These calculated values have been blurred a little, so none is exact

When a lutetium atom occupying a hafnium site next to tantalum at a hafnium site in monoclinic HfO2 is calculated with approximate HSE06, the transition level above valence band (0/-1) is 4.45 eV.
We ran approximate r2SCAN on Li on interstitial sites carrying total charge +1 in 3C-SiC and found that its migration enthalpy (in all three dimensions) is 2.06 eV.
We ran approximate HSE06 on the C_Ga-Mg_Ga complex in wurtzite GaN and found that its neutral complex dissociation energy is 3.56 eV.
We ran approximate r2SCAN on Cl(i) carrying total charge -1 in θ-Al2O3 and found that its long-range migration barrier (along [0 1 0]) is 0.67 eV.